ML-r2SCAN+rVV10 gives the interface between Ga(010) and Pb-terminated tetragonal perovskite-structured PbTiO3(100) (remark: this method failed a lab check) a work of separation of 0.58 J/m^2.
ML-r2SCAN meta-GGA predicts that the InP(001)–Ta2Se interface has an interface energy of 0.21 J/m^2.
ML-r2SCAN with hybrid band edges predicts that Y0.7Nb0.3O1.8 on Ge (remark: a learned potential made the glass; this method failed a lab check) has a conduction-band offset ΔEc (barrier for electrons) of 2.03 eV.
ML-HSE06 hybrid DFT predicts that Zr5Te8 in C2/m, #12 has a predicted bandgap energy of 0.00 eV.
ML-HSE06 + SOC predicts that GaSb/Al0.6875Ga0.3125As on Ge(110) (remark: this method failed a lab check) has an electron barrier from GaSb into Al0.6875Ga0.3125As of 0.28 eV.
ML-r2SCAN meta-GGA predicts that MgTi12Ga4Cu5Pd3 in P4/mmm, #123 has an unscreened plasma frequency of 2.74 eV.
ML-HSE06 hybrid DFT gives CdZnCo4Te8 in R32, #155 a predicted bandgap energy of 0.07 eV.
ML-r2SCAN+rVV10 gives amorphous Ag54Hf27Zr13Si6 oxide (remark: a learned potential made the glass) a per-atom formation energy of -2.38 eV atom⁻¹.